Calculated results with some random noise added

compound & space group & system & functional & remark & result \\
\hline
m-HfO2 & - & nearest-neighbor pair of a tungsten atom occupying a hafnium site and barium at a hafnium site & approximate HSE06 & some electrons of Ba_Hf–W_Hf(-3) may be the host's own & -2/-3 level relative to the VBM 5.27 eV \\
HfZrO4 & Pc & complex of gallium substituting for hafnium and a tungsten atom occupying a hafnium site, an ordered alloy & approximate HSE06 & a level of Ga_Hf–W_Hf may be missing & binding energy (positive if they attract) (Ga_Hf(0) + W_Hf(+2) → Ga_Hf–W_Hf(+2)) 0.35 eV \\
4H-SiC & - & nearest-neighbour configuration of the Al-on-Si substitution and Al at a site normally held by Si & approximate HSE06 & - & binding energy evaluated at mid-gap -0.48 eV \\
C & Fd-3m & P-on-C substitution directly beside one H atom in an interstitial position & approximate HSE06 & - & neutral binding energy 2.91 eV \\
α-Al2O3 & - & Ca_Al-La_Al complex & approximate HSE06 & the host may rearrange around Ca_Al–La_Al(+1) & energy of the +2/+1 transition above the valence band top -0.04 eV \\
low quartz (SiO2) & - & nearest-neighbor pair of a V_O vacancy and a Zr atom occupying a Si site & approximate HSE06 & - & charge-conserving binding energy for Zr_Si(-1) + v_O(0) → Zr_Si–v_O(-1) 0.51 eV \\
zinc-blende GaAs & - & S in place of one As atom paired with the As vacancy & approximate HSE06 & the host may rearrange around S_As–v_As(0); S_As–v_As can rearrange into a lower defect & transition level above valence band (+2/0) 0.32 eV \\
ZnTe & F-43m & Sn atom at an interstitial site in charge state 0, zinc-blende & approximate r2SCAN & - & energy barrier for diffusion (excluding formation) (in all three dimensions) 0.42 eV \\
wurtzite AlN & - & substitutional B on the Al sublattice paired with O at a N site & approximate HSE06 & - & energy lowering upon pairing, B_Al(0) + O_N(+1) → B_Al–O_N(+1) 0.98 eV \\
InGaZnO4 & P2/m & N on O's site, an ordered alloy & approximate HSE06 & N_O(+4) may not be converged & +4/0 level relative to the VBM 1.17 eV \\
monoclinic ZrO2 & - & Sr_Zr-Ti_Zr pair & approximate HSE06 & - & Fermi-level-dependent binding energy at the conduction band's bottom -0.45 eV \\